Source of all values: a machine-learned model estimating the named method's output, not calculations or measurements. Some random noise has been added.

Entry for Al₃Sc(111) on C49-structured TiSi₂(010) with 3/4 ML of manganese trapped beneath the film (remark: this method has passed no lab check, and failed one on pairs that react): ML-r²SCAN+rVV10 work of separation = 3.3 J/m2.
For a complex of a Cr interstitial and N incorporated on the Si sublattice in zinc-blende Si0.5Ge0.5 (ordered arrangement of the alloy atoms), the ML-HSE06 binding energy (energy cost of separating the pair) for neutral defects is 2.4 eV.
The ML-HSE06 number for the interstitial-to-cluster binding energy of an interstitial nitrogen atom attached to the B2V cluster in diamond-cubic Ge (remark: all defects neutral) is 3.6 eV.
Modelling P on Zr's site next to interstitial Mo in monoclinic ZrO2 (P21/c) with ML-HSE06, one finds that the complex binding energy (neutral pair from neutral constituents, positive means attraction) is about 3.2 eV.
Density functional theory with ML-HSE06 puts the association energy for neutral defects (isolated defects minus complex) for interstitial platinum next to interstitial palladium (Pt<sub>i</sub>–Pd<sub>i</sub>) in rhombohedral LaAlO<sub>3</sub> at 1.3 eV.
For a system consisting of an overlayer of Pd(001) on MoC(101̄0) with 13.6 atoms of carbon per square nanometre at the buried interface (remark: not checked against measurements), the ML-r²SCAN work of separation is about 2.7 J/m2.
For a system consisting of an extra iron atom between lattice sites held at a vacancy with four N on neighbouring lattice sites in α-germanium (remark: all defects neutral), the ML-HSE06 stepwise interstitial binding energy is about 0.86 eV.
In the case of phosphorus substituting for Si at the Si₃Ge(001) face beneath a layer of amorphous Y₂Zr₂O₇ (remark: an idealized interface; a learned potential made the glass), the segregation energy (dopant energy at the best interface site minus that inside the semiconductor) from ML-r²SCAN is -0.7 eV.
In this work, the binding energy (neutral pair from neutral constituents, positive = bound) for P on Ge's site next to interstitial Ni in diamond-cubic Ge (Fd-3m) at the ML-HSE06 level is 0.54 eV.
If ML-HSE06 is used for the nearest-neighbour pair of zirconium substituting for Mo and one titanium atom in place of a host Mo atom in monolayer MoS₂, the resulting binding energy (drop in energy from two distant neutral defects to one neutral pair) is about 1.0 eV.
With the ML-r²SCAN functional, the bulk-to-interface transfer energy (dopant energy at the best interface site minus that in the semiconductor) for a substitutional indium atom placed at the V₃Si-on-SiGe(001) interface (remark: an idealized interface) works out to -0.9 eV.
Entry for In(101)/RuB₂(210) with 6.8 sulfur atoms per square nanometre between film and substrate (remark: not checked against measurements): ML-r²SCAN relaxed separation work (lower of the values for leaving the impurity on the film or on the substrate) = about 0.46 J/m2.
